1. AgAl3As2Se2 (P-4m2), O substituting for As (O(As)): ML-r²SCAN with HSE06 band edges (remark: further charges may be stable) transition level ε(+/0) measured from the VBM 1.12 eV
2. MgBeSn2As4 (I-4), vanadium substituting for Sn: ML-HSE06 (remark: further charges may be stable) transition level ε(+/0) measured from the VBM 0.01 eV
3. Sc2Te3 (Fddd), vacancy on the Te sublattice (V(Te)): ML-r²SCAN+rVV10 with HSE06 band edges (remark: further charges may be stable) transition level ε(+/0) measured from the VBM 0.55 eV
4. LuNbO4 (I41/a), Cl substituting for O (Cl(O)): ML-HSE06 (remark: further charges may be stable) transition level ε(+/0) measured from the VBM 3.86 eV
5. C3H4N4O2 (P21/c), vacancy on the O sublattice (V(O)): ML-DD-RSH-CAM (remark: further charges may be stable) transition level ε(+/0) measured from the VBM 1.75 eV
6. K4Mg4Cl3F9 (C2/m), native Mg interstitial (Mg(i)): ML-r²SCAN with HSE06 band edges (remark: further charges may be stable) transition level ε(+/0) measured from the VBM 6.99 eV
7. GaVO4 (Cmcm), Si substituting for Ga (Si(Ga)): ML-r²SCAN with HSE06 band edges (remark: further charges may be stable) transition level ε(+/0) measured from the VBM 3.84 eV
8. MgTi2O2(PO4)2 (P21/c), F substituting for O (F(O)): ML-HSE06 (remark: further charges may be stable) transition level ε(+/0) measured from the VBM 3.68 eV